# Values estimated by a neural network for known or invented materials

Compound	Symmetry	System	Theory	Remark	Result
Ba0.5Pb0.5Hf0.25Sn0.75O3/YGaO3 on Ba0.5Pb0.5Hf0.25Sn0.75O3(001)	-	-	an ML model of a dielectric-dependent hybrid with spin–orbit coupling	this method failed a lab check	electron barrier from the first layer into the second 0.8 eV
ThCu6Ge2	P4/mmm	-	ML-HSE06 hybrid DFT	-	estimated band gap 0.0 eV
Cu$_2$TiNi	Fm-3m	neutral Ti vacancy, Ti-rich chemical potentials	ML-r2SCAN meta-GGA	-	formation energy 1.8 eV
Ca3Au2O4	C2/m	-	ML-r2SCAN meta-GGA	-	formation energy -2.2 eV per atom
NaCl (100) (Fm-3m)/RbLaO$_2$ (10-14) (R-3m)	-	-	ML-r2SCAN+rVV10 with HSE06 band edges	-	valence offset (film less substrate) -2.1 eV
LaSn (010)	Cmcm	-	ML-r2SCAN meta-GGA	-	adsorption energy of H by r2SCAN -0.3 eV
AlSn$_2$Bi	P2$_1$	-	ML-r2SCAN+rVV10	-	formation energy 0.1 eV per atom
Ti$_3$NbC$_4$	Cmmm	V$_{\mathrm{Ti}}$ migration, path: the easiest	ML-r2SCAN on a learned potential's paths	-	migration barrier 3.6 eV
K3ScCd2GeTe2Se4	P21/c	-	ML-r2SCAN+rVV10	-	formation energy -1.1 eV per atom
Be$_6$GaCuNi$_2$	Cm	-	ML-r2SCAN meta-GGA	-	shear modulus 96 GPa
KHoS$_2$ (10-14) (R-3m)/SiO$_2$ (01-11) (P3$_2$21)	-	-	ML-r2SCAN+rVV10 with HSE06 band edges	4f levels left out	valence offset (film less substrate) 2.9 eV
Mg$_3$Nb$_2$V$_3$FeO$_{15}$	C2/c	-	ML-r2SCAN+U	-	static dielectric constant 19
NbO/ZnO (10-10)	-	-	ML-r2SCAN meta-GGA	-	interface energy -2.2 J/m²
Hf$_5$C$_3$N$_2$	R-3m	-	ML-r2SCAN, quasi-harmonic to first order	-	mean linear thermal expansion at 300 K by r2SCAN 6 10⁻⁶/K
Al3Sc(111) on Al2O3(01−12) (corundum structure)	-	-	ML-r2SCAN+rVV10	this method failed a lab check	work of separation 1.2 J/m²
Zr$_2$Si/CdTe (110)	-	-	ML-r2SCAN meta-GGA	-	interface energy 0.7 J/m²